Neural-network predictions for materials that may not exist (not simulated directly):

- amorphous SiO2/HfO2 with an oxide layer of 75% Ac and 25% Eu: ML-r²SCAN (remark: a learned potential made the glass; this method failed a lab check; the HfO2 is largely crystalline) V_th shift -0.59 V